# Predictions of a model fitted to DFT for real and hypothetical materials

Ba5SeS4 (space group C2/m), interstitial S | ML-r²SCAN with HSE06 band edges (remark: further charges may be stable) | (+1/0) level relative to the valence band maximum 0.30 eV
hexagonal magnesium selenide (space group P6_3mc), Se interstitial (Se_i) | ML-DFT-HSE06 (remark: further charges may be stable) | (+1/0) level relative to the valence band maximum 0.63 eV